Q: What does ML-r2SCAN with HSE06 band edges give for a Ge-on-S substitution in tetragonal copper magnesium gallium sulfide (CuMg2GaS4) [I-42m] (in the growth that favours it most) (remark: further charges may be stable)?
A: The formation energy ΔE_f with the Fermi level at the center of the bandgap is 2.97 eV.

Task: estimate the ML-r²SCAN result for the (111) face of tetragonal barium terbium cadmium oxide (BaTb2CdO5) [P4/mbm] (remark: 4f levels left out).
Answer: ionization energy 4.69 eV

Task: estimate the ML-r2SCAN+rVV10 result for In6Ga4Te25 [P4/m].
Answer: effective mass of a hole (m*_h) 0.80 m₀

Q: What does ML-r²SCAN give for monoclinic lithium tin selenide (LiSn4Se8) [C2/m]?
A: The bulk modulus B is 29.2 GPa.

Task: estimate the ML-r²SCAN result for Al2O3 covered by Sr3Bi (remark: a learned potential made the glass).
Answer: work of separation with slabs frozen at the interface geometry 2.31 J m⁻²

Q: What does ML-r²SCAN give for IrSn2/ZnS(110)?
A: The energy per unit interface area is 1.12 J m⁻².

Q: What does ML-r2SCAN on a learned potential's paths give for O migration by the vacancy mechanism in Cs2SrPuO6 [Fm-3m] (charge: -2, path: the easiest)?
A: The activation barrier for hopping is 0.90 eV.

Q: What does ML-r2SCAN+rVV10 give for monoclinic As3 Be4 Cu2 P9 Sn6 [C2]?
A: The G is 37.0 GPa.

Task: estimate the ML-r²SCAN result for Li9Ga3Si6P6H14O35 [I-42m].
Answer: predicted energy band gap 5.68 eV

Q: What does an ML model of a dielectric-dependent hybrid+SOC give for a β-Al0.75In0.25GaO3/β-Al1.25Ga0.75O3 heterostructure on a (001) β-AlIn0.25Ga0.75O3 substrate (remark: this method failed a lab check)?
A: The conduction band offset (second layer relative to the first layer) is 0.69 eV.

Q: What does ML-r²SCAN give for a neutral O-site vacancy in monoclinic barium gadolinium oxide (BaGdO) [Cm] (O-rich)?
A: The formation energy is 6.63 eV.

Q: What does ML-HSE06 give for MoO2Cl2 [R32]?
A: The high-frequency dielectric constant is 3.36.

Q: What does ML-r2SCAN+rVV10 give for amorphous In11Se89 (at.%) (remark: a learned potential made the glass)?
A: The ΔE_form is -0.07 eV atom⁻¹.

Q: What does ML-HSE06 give for Br on Se's site in WMoSe2S2 [P-6m2] (remark: further charges may be stable)?
A: The (+1/0) charge transition level above the VBM is 1.11 eV.

Q: What does ML-HSE06+SOC give for an InAs/In0.5Al0.25Ga0.25P heterostructure on a (001) InP substrate (remark: this method failed a lab check)?
A: The conduction band offset (second layer relative to the first layer) is 0.86 eV.

Q: What does ML-r2SCAN+rVV10 give for monoclinic SbH42C21N2O9 [P2/c]?
A: The effective mass of a hole (m*_h) is 12.5 m₀.

Q: What does ML-r2SCAN+rVV10 with HSE06 band edges give for Ag on the Hg site in tetragonal silver mercury aluminum telluride (AgHg2AlTe4) [I-42m] (remark: further charges may be stable)?
A: The (0/-1) charge transition level above the VBM is 0.01 eV.

Q: What does ML-r2SCAN+rVV10 with HSE06 band edges give for Al(001) on GeO2(110) (rutile structure)?
A: The E_c − E_F at the interface is 0.39 eV.

Q: What does ML-r²SCAN give for S on P's site in InP [F-43m] (remark: further charges may be stable)?
A: The (0/-1) charge transition level above the VBM is 1.68 eV.

Task: estimate the ML-r2SCAN+rVV10 result for tetragonal intermetallic NaMnBi [P4/nmm].
Answer: isotopically pure average lattice thermal conductivity at room temperature (r2SCAN, BTE) 2.70 W m-1 K-1

Task: estimate the ML-r2SCAN with HSE06 band edges result for an Al-on-Mg substitution in tetragonal Mg2 S4 Se1 Zn3 [I-4m2] (remark: further charges may be stable).
Answer: (+1/0) charge transition level above the VBM 3.46 eV

Task: estimate the ML-revTPSS result for orthorhombic Ge1 Sc12 Si3 [Pbca].
Answer: E_form -0.48 eV atom⁻¹

Task: estimate the ML-r²SCAN result for tetragonal nickel molybdenum oxide (Ni2MoO5) [I4_1/amd].
Answer: effective mass of a hole (m*_h) 2.86 m₀

Q: What does ML-r²SCAN give for Sc6Ag4GePd5Pt3 [P-3]?
A: The G is 33.2 GPa.